Compound & Symmetry & Case & Functional & Remark & Result \\
\hline
Ni$_3$TeO$_6$ (trinickel tellurate) & R3 & V$_{\mathrm{Ni}}^{×}$ center, μ_Ni at the Ni-rich limit & ML-r2SCAN+U & - & defect formation energy 4.5 eV \\
Ca$_2$GaPN$_4$ & I-4 & - & ML-r²SCAN & without LO-TO splitting & highest optical phonon frequency at Γ 926 cm-1 \\
Y4BiSb2As & P2/m & - & ML-r2SCAN+rVV10 & - & B$_0$ 67 GPa \\
CdTe$_{0.8125}$Se$_{0.1875}$–MgTe$_{0.9375}$S$_{0.0625}$ heterointerface grown on InSb(110) & - & - & ML-HSE06 + SOC & this method failed a lab check & hole barrier from CdSe$_{0.1875}$Te$_{0.8125}$ into MgS$_{0.0625}$Te$_{0.9375}$ 0.6 eV \\
melt-quenched amorphous Ta$_{22.7}$Hf$_{6.8}$O$_{70.5}$ & - & - & ML-r2SCAN+rVV10 & a learned potential made the glass & modulus of elasticity 101 GPa \\
HfVPd6 & Fm-3m & (110) surface & ML-r²SCAN & - & electron work function 4.3 eV \\
GeSeS & P2$_1$/c & Ga$_{\mathrm{Ge}}$ center & ML-DD-RSH-CAM & further charges may be stable & (0/1-) charge transition level above the VBM 0.8 eV \\
ZnSe–Ge$_{0.71875}$Si$_{0.28125}$ heterointerface grown on InP(001) & - & - & ML-HSE06 + SOC & this method failed a lab check & electron barrier from ZnSe into Si$_{0.28125}$Ge$_{0.71875}$ -0.3 eV \\
Ta$_2$C(0001) on top of Sr$_2$TiO$_4$(001) & - & - & ML-r2SCAN+rVV10 & this method failed a lab check & separation work 1.6 J m-2 \\
La2HoSc3O9 & P2/c & - & ML-r²SCAN & - & isotope-pure κ$_{ph}$ at T = 300 K, averaged over directions (BTE, r2SCAN) 2.8 W/(m K) \\
Rh(001)/Y$_2$SiO$_5$(−111) & - & - & ML-r2SCAN+rVV10 & this method failed a lab check & ideal work of separation (W$_{sep}$) 1.4 J m-2 \\
Bi$_2$SbS$_3$ & P-3m1 & (0001) surface plane & ML-rev-vdW-DF2 & - & electron work function 5.4 eV \\
ML PdSe$_2$ on a TaSe$_2$ electrode & - & - & ML-r2SCAN+rVV10 with HSE06 band edges & this method failed a lab check & n-type Schottky barrier height 1.7 eV \\
SrAu8P4 & I4/m & (001) surface & ML-r²SCAN & - & surface energy γ 0.7 J m-2 \\
melt-quenched amorphous Sn$_{18.4}$Ge$_7$Li$_7$Si$_{4.4}$O$_{63.2}$ & - & - & ML-r2SCAN+rVV10 & a learned potential made the glass & modulus of elasticity 96 GPa \\
CdIn$_3$Pt$_4$Au$_{12}$ & P2/m & - & ML-r²SCAN & - & ΔE$_f$ -0.2 eV/atom \\
Ti$_3$SiC$_2$/Si(100) interface, with Pd segregated at the interface & - & - & ML-r2SCAN with HSE06 band edges & this method failed a lab check & n-type Schottky barrier height 0.5 eV \\
KSi$_2$P$_2$RuO$_{12}$ & P1 & - & ML-r²SCAN & - & average electron effective mass 11 mₑ \\
LiAgF2 & R-3m & - & ML-r²SCAN & - & m$_h$* 2.7 mₑ \\
Au$_2$Be & I4/mmm & - & ML-r²SCAN & - & B$_0$ 152 GPa \\
ZnPt$_3$O$_4$ & C2/m & - & ML-r²SCAN & - & intrinsic resistivity at 300 K 11 micro-ohm cm \\
LiNi$_{16}$Ge$_{15}$ & Pm & - & ML-r²SCAN & - & predicted E$_g$ 0.0 eV \\
C$_8$H$_{20}$Cu$_4$N$_2$O$_{18}$P$_4$ & P-1 & - & ML-r2SCAN+rVV10 & - & B$_0$ 39 GPa \\
film of BiRe on a-SiO$_2$ & - & - & ML-r²SCAN & a learned potential made the glass & rigid work of separation 0.0 J m-2 \\
La$_2$Nb$_3$ZnAsO$_9$ & R-3m & - & ML-r²SCAN & - & ΔE$_f$ -2.7 eV/atom \\
Rh(001)/TaN-ended Ta$_2$N(11−21) & - & - & ML-r2SCAN+rVV10 & this method failed a lab check & ideal work of separation (W$_{sep}$) 5.3 J m-2 \\
CaHfO$_3$–Bi$_{0.5}$La$_{0.5}$ScO$_3$ heterointerface grown on CaHf$_{0.75}$Ge$_{0.25}$O$_3$(001) & - & - & an ML model of a dielectric-dependent hybrid + SOC & this method failed a lab check & electron barrier from CaHfO$_3$ into La$_{0.5}$Bi$_{0.5}$ScO$_3$ -1.6 eV \\
FeAs$_3$ & Im-3 & - & ML-r2SCAN+rVV10 & - & B$_0$ 107 GPa \\
K$_6$P$_2$O$_7$(O$_2$) & P2$_1$ & - & ML-HSE06 & - & predicted E$_g$ 4.7 eV \\
amorphous Sb40Ti36La24 oxynitride with 39% N & - & - & ML-r²SCAN & a learned potential made the glass & predicted bandgap energy with band tails included 2.2 eV \\
Zn(0001)/Y$_2$O$_3$(110) & - & - & ML-r2SCAN+rVV10 with HSE06 band edges & - & n-type Schottky barrier height 2.1 eV \\
Sr2MnPtO6 & I4/m & - & ML-r2SCAN+U & - & predicted E$_g$ 0.0 eV \\